A fitted model's guesses for possibly hypothetical materials (not first-principles results).

## rhombohedral NaTmS₂(0001)/cubic BaF₂(111) interface
ML-r2SCAN+rVV10 results
dipole potential step across the interface: -0.93 eV

## P-3m1 MgCl2(0001) on P63/m Ba4Ta2O9(10-10)
ML-r2SCAN+rVV10 results
dipole potential step across the interface: 0.00 eV